Predictions of a model fitted to DFT (not simulated directly)

At the ML-r2SCAN+rVV10 level, monolayer Bi2Se3 on Sc(0001) shows an unrelaxed separation energy per unit area of 5.70 J m-2.

According to ML-r2SCAN+rVV10, the single-layer BiOBr/Cu(110) interface has an unrelaxed separation energy per unit area of 0.55 J m-2.

According to ML-r2SCAN+rVV10, the single-layer Sb$_{2}$Te$_{3}$/Ti(0001) interface has an unrelaxed separation energy per unit area of 4.03 J m-2.

According to ML-r2SCAN+rVV10, the single-layer phosphorene/HfN(100) interface has an unrelaxed separation energy per unit area of 1.82 J m-2.

At the ML-r2SCAN+rVV10 level, monolayer MoS2 on PdTe2 shows an unrelaxed separation energy per unit area of 0.28 J m-2.

According to ML-r2SCAN+rVV10, the single-layer BiOBr/Tl(10$\bar{1}$0) interface has an unrelaxed separation energy per unit area of 0.31 J m-2.

According to ML-r2SCAN+rVV10, monolayer phosphorene on Ti(0001) has an unrelaxed separation energy per unit area of 5.78 J m-2.

At the ML-r2SCAN+rVV10 level, monolayer Bi2Te3 on Td-WTe2 shows an unrelaxed separation energy per unit area of 0.25 J m-2.

At the ML-r2SCAN+rVV10 level, the single-layer PbI$_{2}$/TaN(110) interface shows an unrelaxed separation energy per unit area of 2.37 J m-2.

At the ML-r2SCAN+rVV10 level, monolayer Sb2Te3 on Td-WTe2 shows an unrelaxed separation energy per unit area of 0.26 J m-2.

At the ML-r2SCAN+rVV10 level, the single-layer GaSe/ZrN(100) interface shows an unrelaxed separation energy per unit area of 1.21 J m-2.

At the ML-r2SCAN+rVV10 level, the single-layer α-In$_{2}$Se$_{3}$ (tetrahedral In down)/Zn(10$\bar{1}$0) interface shows an unrelaxed separation energy per unit area of 0.31 J m-2.

According to ML-r2SCAN+rVV10, monolayer h-BN on Bi(01-12) has an unrelaxed separation energy per unit area of 0.27 J m-2.

At the ML-r2SCAN+rVV10 level, the single-layer h-BN/TiS$_{2}$ interface shows an unrelaxed separation energy per unit area of 0.27 J m-2.

At the ML-r2SCAN+rVV10 level, the single-layer SnS/TaSe$_{2}$ interface shows an unrelaxed separation energy per unit area of 0.38 J m-2.

According to ML-r2SCAN+rVV10, the single-layer MoSe$_{2}$/Tl(0001) interface has an unrelaxed separation energy per unit area of 0.48 J m-2.

According to ML-r2SCAN+rVV10, the single-layer HfSe$_{2}$/HfTe$_{2}$ interface has an unrelaxed separation energy per unit area of 0.23 J m-2.

According to ML-r2SCAN+rVV10, monolayer ZrSe3 on NiSi2(111) has an unrelaxed separation energy per unit area of 0.99 J m-2.

According to ML-r2SCAN+rVV10, the single-layer SnSe$_{2}$/MoSi$_{2}$(110) interface has an unrelaxed separation energy per unit area of 2.28 J m-2.

At the ML-r2SCAN+rVV10 level, the single-layer MoSSe (S side down)/Ca$_{2}$N interface shows an unrelaxed separation energy per unit area of 1.81 J m-2.

At the ML-r2SCAN+rVV10 level, monolayer α-In2Se3 (tetrahedral In down) on Ni(100) shows an unrelaxed separation energy per unit area of 3.63 J m-2.

According to ML-r2SCAN+rVV10, the single-layer PtTe$_{2}$/IrTe$_{2}$ interface has an unrelaxed separation energy per unit area of 0.53 J m-2.

At the ML-r2SCAN+rVV10 level, monolayer MoSSe (S side down) on HfTe2 shows an unrelaxed separation energy per unit area of 0.26 J m-2.

According to ML-r2SCAN+rVV10, monolayer antimonene on Cr(110) has an unrelaxed separation energy per unit area of 1.81 J m-2.

According to ML-r2SCAN+rVV10, monolayer WSSe (S side down) on IrO2(110) has an unrelaxed separation energy per unit area of 0.54 J m-2.

At the ML-r2SCAN+rVV10 level, monolayer SnO on Mo(111) shows an unrelaxed separation energy per unit area of 1.83 J m-2.

At the ML-r2SCAN+rVV10 level, the single-layer PbI$_{2}$/TaC(100) interface shows an unrelaxed separation energy per unit area of 0.36 J m-2.

At the ML-r2SCAN+rVV10 level, the single-layer MoS$_{2}$/Mo(110) interface shows an unrelaxed separation energy per unit area of 1.93 J m-2.

At the ML-r2SCAN+rVV10 level, the single-layer ZrSe$_{2}$/Ag(111) interface shows an unrelaxed separation energy per unit area of 0.84 J m-2.

At the ML-r2SCAN+rVV10 level, monolayer PtTe2 on Ru(11-20) shows an unrelaxed separation energy per unit area of 3.17 J m-2.

At the ML-r2SCAN+rVV10 level, the single-layer SnO/graphite interface shows an unrelaxed separation energy per unit area of 0.22 J m-2.

According to ML-r2SCAN+rVV10, the single-layer SnO/Pd(110) interface has an unrelaxed separation energy per unit area of 2.58 J m-2.